Machine-learning estimates, not calculations

According to estimated r²SCAN+rVV10, Ag3PSe4(010) with a Ge(111) overlayer has a separation work of 1.06 J/m2.
According to estimated r²SCAN+rVV10, I4/mmm ZrH2(101) on Pm-3m HoHg(111) has a separation work of 1.95 J/m2.
At the estimated r²SCAN+rVV10 level, monoclinic MoTe2(001) with a Hf5Ge3(10-11) overlayer shows a separation work of 1.47 J/m2.
At the estimated r²SCAN+rVV10 level, LaZn(110) with a Ta3B2(110) overlayer shows a separation work of 3.35 J/m2.
According to estimated r²SCAN+rVV10, SrSn2As2(0001) with a Nb3Ge(100) overlayer has a separation work of 2.1 J/m2.
At the estimated r²SCAN+rVV10 level, Gd3NbO7(010) with a rhombohedral LaAlO3(01-12) overlayer shows a separation work of 3.07 J/m2.
According to estimated r²SCAN+rVV10, HfN(100) with a Cs(100) overlayer has a separation work of 0.39 J/m2.
At the estimated r²SCAN+rVV10 level, Fe2B(001) with a TaO2(110) overlayer shows a separation work of 2.39 J/m2.
At the estimated r²SCAN+rVV10 level, Ga2AsP(112) [zincblende (110)] with a Pt3Si(10-1) overlayer (remark: this method failed a lab check: work of separation) shows a separation work of 1.93 J/m2.
At the estimated r²SCAN+rVV10 level, C2 BaTi2O5(10-1) on Fm-3m AgBr(110) shows a separation work of 0.8 J/m2.
At the estimated r²SCAN+rVV10 level, Pm-3m RuAl(111) on R-3m Y2C(0001) shows a separation work of 3.52 J/m2.
At the estimated r²SCAN+rVV10 level, MgAl2O4(100) with a BeTe(100) overlayer shows a separation work of 2.51 J/m2.
At the estimated r²SCAN+rVV10 level, YZn(100) with a Co2AlSi2(01-11) overlayer shows a separation work of 2.92 J/m2.
At the estimated r²SCAN+rVV10 level, LiPd(10-11) with a Li(111) overlayer shows a separation work of 1.55 J/m2.
According to estimated r²SCAN+rVV10, Sr3P2O8(0001) with a HfSe3(001) overlayer has a separation work of 0.27 J/m2.
According to estimated r²SCAN+rVV10, Fm-3m VH2(110) on R-3m Ca2PI(10-14) (remark: this method failed a lab check: work of separation) has a separation work of 1.19 J/m2.
According to estimated r²SCAN+rVV10, TiAl(001) with an Y2BiO2(101) overlayer has a separation work of 2.54 J/m2.
At the estimated r²SCAN+rVV10 level, Au2O3(100) with a TiB2(10-11) overlayer (remark: this method failed a lab check: work of separation) shows a separation work of 4.34 J/m2.
According to estimated r²SCAN+rVV10, Ag2MoO4(110) with a Nb5B6(010) overlayer (remark: this method failed a lab check: work of separation) has a separation work of 2.95 J/m2.
At the estimated r²SCAN+rVV10 level, PdTe(10-10) with a V(111) overlayer shows a separation work of 3.33 J/m2.
At the estimated r²SCAN+rVV10 level, HfTe2(0001) with a Ti2N(111) overlayer shows a separation work of 1.51 J/m2.
At the estimated r²SCAN+rVV10 level, MgCu2(111) with a VTc(110) overlayer shows a separation work of 3.72 J/m2.
According to estimated r²SCAN+rVV10, a K(110) coating on CeO2(111) (remark: this method failed a lab check: a work of adhesion's change between two substrates) has an ideal work of separation (W_sep) of 1.03 J/m2.
According to estimated r²SCAN+rVV10, BaNb4O6(001) with a Cs(100) overlayer has a separation work of 0.74 J/m2.